Q: What does ML-HSE give for vanadium replacing silicon in orthorhombic ZnSi$_{11}$N$_{2}$O$_{19}$ (Pbcn) (remark: further charges may be stable)?
A: The transition level above valence band (+1/0) is 1.2 eV.

Task: estimate the ML-r2SCAN+rVV10 with HSE06 band edges result for hexagonal MoS$_{2}$(0001) covered by TiS$_{2}$(0001), fit 2.
Answer: valence offset (film less substrate) -0.1 eV

Task: estimate the ML-r²SCAN result for trigonal AgMgRuF$_{6}$ (P$\bar{3}$1c) (at T = 300 K).
Answer: isotopically pure lattice thermal conductivity 1.6 W/(m K)

Q: What does ML-r²SCAN give for NaCuC2 (P2/m)?
A: The hole mass is 0.8 m_e.

Task: estimate the ML-r²SCAN result for crystalline Ti3HfC4 on amorphous HfSiO4 (remark: a learned potential made the glass; this method failed a lab check).
Answer: effective work function 4.9 eV

Q: What does ML-r²SCAN give for monoclinic sodium metavanadate (NaVO$_{3}$) (Cc) (remark: without LO-TO splitting)?
A: The highest zone-center phonon frequency is 980 cm-1.

Q: What does an ML model of the study of adsorption in HSE06+D4 (starting from r2SCAN's structures) give for a (112)-oriented tetragonal Ni$_{4}$AuIr$_{3}$ surface (P4/mmm)?
A: The adsorption energy of Cl by HSE06+D4 is -1.3 eV.

Task: estimate the ML-r²SCAN result for hexagonal TiInB (P$\bar{6}$m2) (remark: without LO-TO splitting).
Answer: highest zone-center phonon frequency 721 cm-1

Q: What does ML-r²SCAN give for monoclinic Ca$_{4}$LaNbO$_{10}$ (C2/m)?
A: The formation energy is -2.9 eV/atom.

Task: estimate the ML-r2SCAN+rVV10 result for Ru(0001) on NaF(001) (rock salt structure) (remark: this method failed a lab check).
Answer: work of separation 0.4 J/m²

Task: estimate the ML-r2SCAN+rVV10 result for amorphous Y42Si39Pb19 oxide (remark: a learned potential made the glass).
Answer: Young's modulus 75 GPa

Q: What does ML-r²SCAN give for orthorhombic Pd$_{2}$B (Pnnm)?
A: The mean linear thermal expansion at 300 K is 9 ppm/K.

Task: estimate the ML-r2SCAN+rVV10 result for a dilute solid solution of calcium in bismuth-II.
Answer: heat of solution from its element -1.4 eV

Task: estimate the ML-r2SCAN with HSE06 band edges result for the interface between InP$_{3}$ and ZnS(110) (remark: this method failed a lab check).
Answer: electron barrier 1.6 eV

Task: estimate the ML model of a dielectric-dependent hybrid with spin–orbit coupling result for KNb0.75Sb0.25O3/SrSn0.25Ti0.75O3 on Ba0.5Sr0.5Zr0.25Hf0.75O3(001) (remark: this method failed a lab check).
Answer: hole barrier from the first layer into the second -0.1 eV

Q: What does ML-r2SCAN+rVV10 with HSE06 band edges give for monolayer antimonene on IrO2(110) (remark: this method failed a lab check)?
A: The electron barrier is 0.8 eV.